1. Cs4BaSr3As4 in Pnma: ML-r²SCAN+rVV10 shifted to the HSE06 gap optical anisotropy Δn (589 nm) 0.115
2. C6H4Cl3N in #4: ML-r²SCAN+rVV10 shifted to the HSE06 gap optical anisotropy Δn (589 nm) 0.29
3. Br2H7VO5P in #4: ML-r²SCAN+U+rVV10 shifted to the HSE06 gap optical anisotropy Δn (589 nm) 0.084
4. NaRb2AsCl6 in #87: ML-r²SCAN+rVV10 shifted to the HSE06 gap optical anisotropy Δn (589 nm) 0.0102
5. C9H20Cl2O4Pt in #2: ML-r²SCAN+rVV10 shifted to the HSE06 gap optical anisotropy Δn (589 nm) 0.106
6. Ca2F3Cl in #12: ML-r²SCAN+rVV10 shifted to the HSE06 gap optical anisotropy Δn (589 nm) 0.0193
7. Ba7Ti2Nb4O21 in R-3m: ML-r²SCAN shifted to the HSE06 gap optical anisotropy Δn (589 nm) 0.092
8. SrSn2P2 in P63/mmc: ML-r²SCAN+rVV10 shifted to the HSE06 gap optical anisotropy Δn (589 nm) 0.47